Neural-network predictions for real and hypothetical materials (not calculations)

formula & symmetry & case & functional & remark & result \\
\hline
K4ZrS4 & P-1 & native K interstitial & ML-HSE06 & further charges may be stable & transition level above valence band (+1/0) 3.51 eV \\
Cr (110) on OsB2 (110) & - & - & ML-r2SCAN+rVV10 & this method failed a lab check & work of separation 4.68 J/m² \\
interface of AlAsP (P content 18.75%) with GaP on GaAs(001) & - & - & ML-HSE06+SOC & this method failed a lab check & hole barrier from the first layer into the second -0.36 eV \\
S2PdPb (100) surface & P21/m & - & ML-PBEsol & - & surface energy 0.32 J/m² \\